{"compound": "Y7Ir2S2", "space_group": "Imm2", "system": "(010) surface", "method": "ML-RPBE", "DFT-RPBE adsorption energy E_ads of O [eV]": -3.1}
{"compound": "nickel (111)/cobalt monosilicide (001) (FeSi type)", "method": "ML-r2SCAN+rVV10", "remark": "this method failed a lab check", "work of separation [J/m2]": 4.1}
{"compound": "InGeSiP", "space_group": "R3m", "method": "ML-r2SCAN+rVV10", "isotropic average of the lattice thermal conductivity tensor at 300 K without isotopic disorder (phonon Boltzmann equation, r2SCAN meta-GGA) [W/(m·K)]": 44}
{"compound": "hafnium(IV) nitride (Hf3N4)", "space_group": "I-43d", "system": "native nitrogen interstitial (N_i)", "method": "ML-r2SCAN with HSE06 band edges", "remark": "further charges may be stable", "ε(+/0) − E_v [eV]": 0.5}